Approximate values from a learned model for known or invented materials (not simulated directly):

Fm-3m PrH2(111) on I41/amd LuPO4(100) was studied in ML-r2SCAN+rVV10 with HSE06 band edges (remark: this method failed a lab check; 4f levels left out), where its Schottky barrier Φn equals 2.4 eV. Fm-3m LaS(100) on Fd-3m C(100) was studied in ML-r2SCAN+rVV10 with HSE06 band edges (remark: this method failed a lab check), where its Schottky barrier Φn equals 4.1 eV. Within ML-r2SCAN+rVV10 with HSE06 band edges, the orthorhombic PtSi(100)/rhombohedral InSe(0001) contact (remark: this method failed a lab check) is found to have a Schottky barrier Φn of 0.0 eV. Within ML-r2SCAN+rVV10 with HSE06 band edges, the cubic TiN(100)/monoclinic Nb2O5(100) contact (remark: this method failed a lab check) is found to have a Schottky barrier Φn of 0.3 eV. Within ML-r2SCAN+rVV10 with HSE06 band edges, Pm-3m MgAu(100) on Fd-3m Co3O4(100) (remark: this method failed a lab check) is found to have a Schottky barrier Φn of 1.3 eV. Fm-3m ErSb(100) on R-3m Bi2Te2Se(0001) was studied in ML-r2SCAN+rVV10 with HSE06 band edges (remark: this method failed a lab check; 4f levels left out), where its Schottky barrier Φn equals -0.8 eV. the monoclinic CuAl(11-2)/tetragonal ZnAl2Te4(100) contact, lattice match 2 was studied in ML-r2SCAN+rVV10 with HSE06 band edges (remark: this method failed a lab check), where its Schottky barrier Φn equals 1.3 eV. the tetragonal NbP(101)/orthorhombic Si2N2O(100) contact was studied in ML-r2SCAN+rVV10 with HSE06 band edges (remark: this method failed a lab check), where its Schottky barrier Φn equals 3.8 eV. the cubic Cs(110)/cubic CaS(100) contact was studied in ML-r2SCAN+rVV10 with HSE06 band edges (remark: this method failed a lab check), where its Schottky barrier Φn equals 0.1 eV. the cubic Rh(100)/hexagonal AlN(10-10) contact, lattice match 2 was studied in ML-r2SCAN+rVV10 with HSE06 band edges (remark: this method failed a lab check), where its Schottky barrier Φn equals 3.3 eV. the tetragonal Pt2Si(112)/rhombohedral CuCrO2(11-20) contact was studied in ML-r2SCAN+rVV10 with HSE06 band edges (remark: this method failed a lab check), where its Schottky barrier Φn equals 2.0 eV. the cubic Ca(100)/cubic CoAl2O4(110) contact, lattice match 2 was studied in ML-r2SCAN+rVV10 with HSE06 band edges (remark: this method failed a lab check), where its Schottky barrier Φn equals 2.2 eV. the rhombohedral PtCoO2(11-20)/hexagonal GaN(11-20) contact, lattice match 2 was studied in ML-r2SCAN+rVV10 with HSE06 band edges (remark: this method failed a lab check), where its Schottky barrier Φn equals 1.4 eV. Im-3m Mo(110) on Pnma LaAsTe(101) was studied in ML-r2SCAN+rVV10 with HSE06 band edges (remark: this method failed a lab check), where its Schottky barrier Φn equals 0.2 eV. the hexagonal Pr(0001)/cubic Ca3PN(100) contact, lattice match 3 was studied in ML-r2SCAN+rVV10 with HSE06 band edges (remark: this method failed a lab check; 4f levels left out), where its Schottky barrier Φn equals 0.8 eV. Pm-3m TiRu(100) on I41/amd HfSiO4(100) was studied in ML-r2SCAN+rVV10 with HSE06 band edges (remark: this method failed a lab check), where its Schottky barrier Φn equals 2.2 eV. the hexagonal Nb5N6(0001)/triclinic Mg2V2O7(001) contact was studied in ML-r2SCAN+rVV10 with HSE06 band edges (remark: this method failed a lab check), where its Schottky barrier Φn equals 0.3 eV. Within ML-r2SCAN+rVV10 with HSE06 band edges, the cubic YAg(110)/SiC(110) (F-43m) contact (remark: this method failed a lab check) is found to have a Schottky barrier Φn of 0.7 eV. Im-3m V(110) on I4/mcm CsN3(112) was studied in ML-r2SCAN+rVV10 with HSE06 band edges (remark: this method failed a lab check), where its Schottky barrier Φn equals 1.4 eV. the cubic Ti3AlN(100)/orthorhombic BeSiN2(100) contact was studied in ML-r2SCAN+rVV10 with HSE06 band edges (remark: this method failed a lab check), where its Schottky barrier Φn equals 3.1 eV. Within ML-r2SCAN+rVV10 with HSE06 band edges, the cubic YZn(110)/monoclinic BiSe2(100) contact (remark: this method failed a lab check) is found to have a Schottky barrier Φn of 0.3 eV. the tetragonal TiAl3(001)/rhombohedral LaCuO2(01-12) contact was studied in ML-r2SCAN+rVV10 with HSE06 band edges (remark: this method failed a lab check), where its Schottky barrier Φn equals 1.1 eV. Within ML-r2SCAN+rVV10 with HSE06 band edges, the orthorhombic FeAl3Si2(100)/rhombohedral BaTiO3(11-20) contact (remark: this method failed a lab check) is found to have a Schottky barrier Φn of 0.2 eV. the cubic TiRu(110)/orthorhombic CaSc2O4(001) contact was studied in ML-r2SCAN+rVV10 with HSE06 band edges (remark: this method failed a lab check), where its Schottky barrier Φn equals 1.2 eV.